A fitted model's guesses for possibly hypothetical materials.

Formula  Symmetry  Theory  J_s [T]
Ba₂SnUO₆  Fm3̄m  ML-r²SCAN+U  0.050
AuMnO4  C2/m  ML-r²SCAN+rVV10  0.010